Output of a DFT surrogate for known or invented materials (not simulated directly).

We ran ML-r2SCAN on the (201) surface of Sr16MgSc2Cu8O27 [P-1] and found that its surface energy is 0.85 J/m².

We ran ML-r2SCAN on a (100)-oriented surface of monoclinic ScTi2Cu4Mo [C2/m] and found that its surface energy is 1.87 J/m².

When a (130)-oriented surface of orthorhombic Nb3SbC [Cmcm] is calculated with ML-r2SCAN, the surface energy is 1.27 J/m².

When a (210)-oriented surface of cubic CoCuZnGa [F-43m] is calculated with ML-r2SCAN, the surface energy is 1.60 J/m².

When a (110)-oriented surface of cubic Al8SbAs7 [F-43m] is calculated with ML-r2SCAN, the surface energy is 0.79 J/m².

When a (310)-oriented surface of cubic Sc3SiCl3 [I4132] is calculated with ML-r²SCAN+rVV10, the surface energy is 0.64 J/m².

We ran ML-r2SCAN on the (21-30) surface of Fe3Al2Ge [P6/mmm] and found that its surface energy is 1.81 J/m².

When the (001) surface of LiThAu [P4/nmm] is calculated with ML-r2SCAN, the surface energy is 0.78 J/m².

We ran ML-r2SCAN on a (010)-oriented surface of monoclinic Sc2Zr3Fe2 [C2/m] and found that its surface energy is 1.55 J/m².

When a (112)-oriented surface of orthorhombic Ni2Sc2O5 [Cmcm] is calculated with ML-r²SCAN+U, the surface energy is 1.43 J/m².

When a (010)-oriented surface of monoclinic PdCu4Ge [C2/m] is calculated with ML-r2SCAN, the surface energy is 1.31 J/m².

We ran ML-r²SCAN+U+rVV10 on a (111)-oriented surface of orthorhombic barium cuprate (BaCuO2) [Cmcm] and found that its surface energy is 0.87 J/m².